Machine-learning estimates, not calculations

surrogate r2SCAN gives Ca migration by the interstitial mechanism in InGaZnO4 (P2/m) (ordered crystalline, charge +2) a kinetic barrier to long-range diffusion of 1.16 eV.

surrogate r2SCAN predicts that vanadium hopping between interstitial positions in monoclinic ZrO₂ (charge state +4) has a migration barrier of 2.29 eV.

estimated HSE06 gives the W interstitial, q = +2 in Y3Al5O12 (Ia-3d) (garnet) a diffusion barrier of 1.39 eV.

ML-r2SCAN predicts that the +1 state of diffusing Br interstitials in ZnTe (zinc-blende) has a diffusion barrier of 0.66 eV.

ML-predicted r2SCAN gives mobile interstitial Fe, q = +3 in YOF (R-3m) (rhombohedral) a migration enthalpy of 2.12 eV.

ML-r2SCAN predicts that Nb-site Al with an adjacent Nb vacancy in Nb (Im-3m) (bcc) has an energy barrier for diffusion (excluding formation) of 0.99 eV.

surrogate r2SCAN gives substitutional Ge on the Zn sublattice diffusing with a Zn vacancy [0] in ZnSe (zinc-blende) a migration barrier of 1.76 eV.

ML-HSE06 gives diffusing P interstitials, q = 0 in 3C-SiC a hopping barrier for long-range diffusion of 1.57 eV.

surrogate r2SCAN gives Ca_N–V_N pair in rock-salt TiN a hopping barrier for long-range diffusion of 3.33 eV.

estimated r2SCAN predicts that Ta_Ti bound to a nearest-neighbour Ti vacancy in charge state -3 in TiO2 (rutile) has a rate-limiting migration barrier of 2.41 eV.

ML-predicted r2SCAN predicts that Ga_int^+1 in LaAlO3 (rhombohedral) has a migration barrier of 1.26 eV.

ML-predicted r2SCAN predicts that W_In–V_In pair, q = 0 in zinc-blende InP has a migration barrier of 2.1 eV.

estimated r2SCAN predicts that Ru atom at an interstitial site, q = +2 in HfO2 (polar orthorhombic) has a hopping barrier for long-range diffusion of 3.11 eV.

ML-predicted r2SCAN predicts that Se on the O site paired with a O vacancy carrying total charge -2 in hafnon, HfSiO4 has a migration barrier of 4.51 eV.

surrogate r2SCAN predicts that He migration by the interstitial mechanism in TiC (Fm-3m) (rock-salt) has a hopping barrier for long-range diffusion of 1.02 eV.

ML-r2SCAN gives interstitial Cr atoms carrying total charge +3 in GeO2 (rutile) a migration barrier of 1.62 eV.